amorphous In49Ga36As15 oxide by ML-r2SCAN+rVV10 (remark: a learned potential made the glass) => density 6.0 g/cm³
melt-quenched amorphous Sb35Si5Te60 by ML-r2SCAN+rVV10 (remark: a learned potential made the glass) => Young's modulus 20 GPa
interface between Pt3Sn(111) and BaF2(110) (fluorite type) by ML-r2SCAN+rVV10 with HSE06 band edges => electron barrier 4.3 eV
TaPtSe5 (Cmcm) by ML-r2SCAN, quasi-harmonic to first order => mean linear thermal expansion at 300 K by r2SCAN 13 10⁻⁶/K
BaZnO2(10-10) (P3121) covered by SrSn2As2(0001) (R-3m) by ML-r2SCAN+rVV10 (remark: this method failed a lab check) => work of separation 0.8 J/m²
Li2ZnGeSe4 (No. 82), (102) surface by ML-r2SCAN+rVV10 => surface energy 0.6 J/m²
LaSn3(100) (Pm-3m)/BaB2Se6(001) (Cmce) by ML-r2SCAN+rVV10 with HSE06 band edges (remark: this method failed a lab check) => electron barrier 0.9 eV
TmN(100) (Fm-3m) covered by Zn3Mo2O9(001) (P21/m) by ML-r2SCAN+rVV10 (remark: this method failed a lab check) => work of separation 1.3 J/m²
CaSnO3(010) (Pnma) covered by TiSi2(010) (Cmcm) by ML-r2SCAN+rVV10 (remark: this method failed a lab check) => work of separation 2.7 J/m²
Mo3OTe3 (No. 148) by ML-r²SCAN => predicted band gap 0.0 eV
CdAu2SnS4 (No. 12) by ML-r2SCANh => static permittivity 11
GeAs2 (No. 55), Vac_Ge by ML-HSE06 (remark: further charges may be stable) => transition level above valence band (0/-1) 0.8 eV
Zn0.9375Mg0.0625Se/In0.5Al0.125Ga0.375As on InP(001) by ML-HSE06+SOC (remark: this method failed a lab check) => hole barrier from the first layer into the second -0.7 eV
In2SiTe (I-42d) by ML-r2SCAN+rVV10 => mean electron mass 0.07 electron masses
HoZnPO (No. 186), H_i by an ML model of the study of a defect (r2SCAN, against HSE06's band edges) (remark: further charges may be stable) => defect's formation energy in mid-gap, under the growth that favours it 1.1 eV
WSi2(101) (I4/mmm) covered by Sn(100) (I41/amd) by ML-r2SCAN+rVV10 (remark: this method failed a lab check) => work of separation 1.7 J/m²